Predictions of a model fitted to DFT.

With ML-r²SCAN, we obtain for tetragonal Ti$_2$CoAu (space group P4/mmm) a width of the hyperbolic region of 0.000 eV.
Calculations on SrTiCd2Ge2O7 (space group Pnma) with ML-r²SCAN+U shifted to the HSE06 gap yield a direct-transition absorption onset at α = 10 × 10⁴ cm⁻¹ of 3.60 eV.
Calculations on a hexagonal Ti(10$\bar{1}$1)/rhombohedral NaHF$_2$(11$\bar{2}$0) stack with ML-r²SCAN+rVV10 yield a d$_{min}$ (film–substrate) of 1.98 Å.
With ML-r²SCAN, we obtain for monoclinic Y$_3$Ir$_7$P$_4$ (space group C2/m) a lowest plasmon excitation energy of 20.0 eV.
With ML-r²SCAN, we obtain for hexagonal GdY$_3$Cu$_2$O$_8$ (space group P6$_3$/mmc) a tensile modulus of 144 GPa.
Calculations on Hf$_{0.81}$Zr$_{0.19}$O$_{0.94}$N$_{0.71}$ glass with ML-r²SCAN+rVV10 (remark: a learned potential made the glass) yield an average bond distance of 2.137 Å.
With ML-r²SCAN, we obtain for ZnAl2Se4 (space group Fd-3m) an average phonon frequency of 187 1/cm.
Calculations on orthorhombic Ni$_3$(PO$_4$)$_2$ (space group Cmce) (calculated at 300 K) with ML-r²SCAN+U yield a median τ$_{ph}$ (heat carriers) of 13.5 ps.
With ML-r²SCAN+rVV10, we obtain for Bi2MnSe4 (space group Fd-3m) a vibrational free energy F$_{vib}$ at T = 200 K of -16.1 meV per atom.
Calculations on Sr2Cu(AsO4)2 (space group C2/m) with ML-r²SCAN+U yield a density of 4.34 g/cm³.
Calculations on monoclinic Ba$_4$Ge$_4$Te$_8$Se$_4$S$_3$O$_9$ (space group P2$_1$) with ML-r²SCAN+rVV10 and r²SCAN yield a frequency of the most intense IR-active phonon of 714 1/cm.
Calculations on triclinic FeCS$_2$ (space group P$\bar{1}$) with ML-r²SCAN+rVV10 yield a FM stabilisation energy against the most favourable competing order of -54 meV per magnetic atom.
Calculations on monoclinic V$_8$Cr$_2$Co (space group C2/m) with ML-r²SCAN yield a magnetic moment of 0.002 Bohr magnetons per atom.
Calculations on hexagonal WS$_2$(0001) deposited on rhombohedral AlF$_3$(10$\bar{1}$4) with ML-r²SCAN+rVV10 with HSE06 band edges yield a conduction-band offset (WS$_2$ minus AlF$_3$) of -1.01 eV.
Calculations on Ni3Se4O10F2 (space group C2/m) (at 300 K) with ML-r²SCAN+U yield a median τ$_{ph}$ (heat carriers) of 6.9 ps.
Calculations on Ba2Ni2GeSi (space group P4mm) with ML-r²SCAN+rVV10 yield an elastic tensor component C$_{66}$ of 23.7 GPa.
With ML-r²SCAN, we obtain for tetragonal WPd$_5$Ag$_2$ (space group I4/mmm) a C$_{abs}$/V of a small sphere in water (700–1350 nm) of 3.04 μm²/μm³.
Calculations on MnAu4In (space group P4/mmm) with ML-r²SCAN yield an elastic tensor component C$_{11}$ of 129 GPa.
With ML-r²SCAN, we obtain for trigonal YCoSi$_2$ (space group P$\bar{3}$m1) a largest on-site spin moment (sphere-integrated) of 0.37 μB.
With ML-HSE, we obtain for orthorhombic Ba$_5$Mg$_5$Ge$_2$Sb$_2$As$_2$ (space group P2$_1$2$_1$2$_1$) a predicted direct band gap of 0.93 eV.
Calculations on orthorhombic Co$_4$SB (space group Pnma) with ML-r²SCAN yield a root mean square (RMS) electron velocity on the Fermi surface of 1.75 ×10⁵ m/s.
With ML-r²SCAN, we obtain for monoclinic RaAl$_{10}$N$_{18}$ (space group C2) an average phonon frequency of 540 1/cm.
Calculations on G-phase Zr$_6$Ni$_7$Al$_{16}$ with ML-r²SCAN yield a S-wave velocity V$_S$ of 4.40 km s⁻¹.
With ML-r²SCAN, we obtain for cubic CrRh$_{63}$ (space group Fm$\bar{3}$m) a FM stabilisation energy against the most favourable competing order of 2 meV per magnetic atom.
Calculations on orthorhombic SrTiN$_2$ (space group Pna2$_1$) with ML-r²SCAN yield a hydrostatic piezoelectric strain coefficient (magnitude) of 4.07 pC/N.
Calculations on trigonal Cd$_2$SnF$_6$ (space group P$\bar{3}$1m) (calculated at 300 K) with ML-r²SCAN yield a coherence contribution to lattice thermal conductivity in percent of 33.5.
With ML-r²SCAN, we obtain for hexagonal Sc$_2$Ta$_2$Ag$_3$GeP$_6$S$_{10}$ (space group P6$_3$mc) a solar absorptance of an opaque sample of 69.1 %.
Calculations on K2Mg3I8 (space group C2/m) with ML-r²SCAN+rVV10 shifted to the HSE06 gap yield a n at 589 nm of 1.94.
Calculations on Mn2GaCr3S8 (space group R-3m) with ML-r²SCAN shifted to the HSE06 gap yield a n(0) of 2.75.
Calculations on tetragonal BaRuSbF (space group P4/nmm) with ML-r²SCAN yield an average sound speed v$_{avg}$ of 2.49 km s⁻¹.
With ML-r²SCAN shifted to the HSE06 gap, we obtain for trigonal BaZnBe$_2$(BO$_3$)$_2$Cl$_2$ (space group P$\bar{3}$) a refractive index for 589 nm light polarised parallel to the c-axis of 1.72.
With ML-r²SCAN, we obtain for tetragonal NiRh$_2$C (space group P4/mmm) a free-carrier plasma energy without interband screening of 4.92 eV.